Estimates, from a fitted model

For each compound: ML-estimated thermal conductivity [W/(m K)]; ML-estimated bulk modulus [GPa]; ML-estimated volume per atom [Å³]; ML-estimated melting point [K]
Ca2Al4Pd3Se14 = 1.16 33 24.6 1100
Pr(HCl)(SiCl4)2Cl = 0.82 13 27.0 400
ordered SrTe0.5Se0.5 = 4.44 41 33.4 2100
ZrCoAs = 7.8 170 15.17 2000
Cu3H2S2O10 = 2.38 54 10.73 880
Zn3GaP3 = 3.98 74 18.80 1300
Ba0.52Sr0.48SnF4 = 0.92 33 16.77 870
Rb2CaF4 = 1.88 38 19.65 1200
LiY0.98Ho0.02F4 = 5.4 80 11.95 1100
Rb0.95K0.05GeCl3 = 0.61 12 30.9 490
cubic Nd1.99Ni0.01O3 (Ia-3) = 5.8 130 17.06 2500
Ba2FeBiSe5 = 0.71 37 29.3 1300
TmPdSb = 3.04 100 22.5 1800
RbAg2Br3 = 0.239 14 31.1 620
monoclinic BaCa(ClO3)F (Cm) = 1.23 46 16.96 1100
CoAs0.1P0.9 = 14.7 180 11.92 1400
ZnCl = 2.77 18 24.3 560
Sm3Fe5O12 = 4.81 160 12.23 1800
InSb0.88As0.12 = 5.8 49 33.4 830
MgP2 = 7.2 51 22.4 1300
Sn0.4Ge0.6 = 8.9 63 27.0 760
Cs2Sn0.97Te0.03Cl6 = 0.76 10 31.0 820
HfFeGa = 8.5 140 15.65 1600
NdZn3P3 = 3.24 73 20.0 1500